| compound | space group | theory | optical constant n at 589 nm |
|---|---|---|---|
| NaNpO(PO$_4$) | C2/c | ML-r²SCAN shifted to the HSE06 gap | 1.79 |
| La$_3$BiO$_4$Br$_4$ | Amm2 | ML-r²SCAN shifted to the HSE06 gap | 2.17 |
| PtH$_{14}$C$_{10}$O$_4$ | P$\bar{1}$ | ML-r²SCAN+rVV10 shifted to the HSE06 gap | 1.85 |
| Ca14U7Tl7Te2S36 | Cmmm | ML-r²SCAN+rVV10 shifted to the HSE06 gap | 2.74 |
| Ca2TeF6 | P-31m | ML-r²SCAN+rVV10 shifted to the HSE06 gap | 1.66 |
| Fr$_3$Rb$_3$Pa$_2$Se$_8$ | Cmmm | ML-r²SCAN+rVV10 shifted to the HSE06 gap | 2.41 |
| Tl$_5$AcSe$_4$ | C2/m | ML-r²SCAN+rVV10 shifted to the HSE06 gap | 3.86 |
| NiMo$_5$(MgO$_4$)$_6$ | P1 | ML-r²SCAN+U shifted to the HSE06 gap | 1.99 |
| RbAc(SO$_4$)$_2$ | P$\bar{1}$ | ML-r²SCAN shifted to the HSE06 gap | 1.65 |
| Ti3Ru2O10 | P42/mnm | ML-r²SCAN+U shifted to the HSE06 gap | 3.32 |
| Cs₁₂Li₂CePd₆Br₁₃ | No. 12 | ML-r²SCAN+rVV10 shifted to the HSE06 gap | 2.07 |
| Na$_4$KAt$_5$ | R$\bar{3}$m | ML-r²SCAN+rVV10 shifted to the HSE06 gap | 2.03 |